Rough figures, taken from calculations and perturbed at random

[approximate HSE06] corundum (Al2O3), single Zr atom replacing Al paired with substitutional Ca on the Al site at nearest-neighbour distance: binding energy (positive if they attract) (Ca_Al(+1) + Zr_Al(+1) → Ca_Al–Zr_Al(+2)) = 0.19 eV
[approximate HSE06] 4H-CSi, vanadium atom occupying a silicon lattice site complexed with a phosphorus atom occupying a carbon lattice site: transition level above valence band (+1/0) = 1.99 eV
[approximate HSE06] wurtzite ZnO, single Zn vacancy adjacent to Li occupying one Zn site (remark: Li_Zn–v_Zn(+1) can rearrange into a lower defect; a level of Li_Zn(0) may be missing; Li_Zn probably holds its hole too weakly here): pair binding energy at total charge +1 = 1.17 eV
[approximate HSE06] diamond-cubic Ge (space group Fd-3m), 1NN complex of one O atom in an interstitial position with Sn occupying one Ge site: binding energy for E_F pinned at mid-gap = 0.1 eV
[approximate HSE06] quartz-type GeO2, Y substituting for Ge as a nearest neighbour of a single N atom replacing O (remark: N_O–Y_Ge can rearrange into a lower defect; the host may rearrange around N_O–Y_Ge(+1)): transition level below conduction band (+1/0) = 2.32 eV
[approximate HSE06] anatase TiO2, Al substituting for Ti next to F on the O site: ε(+1/0) above the valence band maximum = 0.96 eV
[approximate HSE06] zinc-blende GaAs, S on As's site next to Si on Ga's site: binding energy (attraction positive) for S_As(+1) + Si_Ga(+1) + e⁻ → S_As–Si_Ga(+1) = 0.18 eV
[approximate HSE06] HfSiO4 (space group I41/amd), Al_Si-N_O complex (remark: the host may rearrange around Al_Si–N_O(+2)): ε(+2/-1) − E_V = 2.3 eV